Approximate values from a learned model for possibly hypothetical materials (not simulated directly):

crystal & symmetry & functional & result \\
\hline
orthorhombic In6Fe3Sb & Pbcm & ML-DFT (r2SCAN) & bulk modulus K 66 GPa \\
triclinic Ba2NaNH2 & P1 & ML-DFT (r2SCAN) & hole effective mass m_p* 2.9 m₀ \\
triclinic BiSb31O48 & P1 & ML-hybrid DFT (HSE06) & high-frequency relative permittivity 4.8 \\
rhombohedral Mo3V3Si2 & R32 & ML-DFT (r2SCAN) & Drude plasma energy ħΩ_p 3.4 eV \\